Output of a DFT surrogate for known or invented materials.

Task: estimate the ML-r²SCAN+rVV10 result for the single-layer Sb2Te3/Pd(100) interface.
Answer: unrelaxed work of separation 2.4 J/m²

Task: estimate the ML-r²SCAN+rVV10 result for the single-layer SnS2/ZrC(100) interface.
Answer: unrelaxed work of separation 0.9 J/m²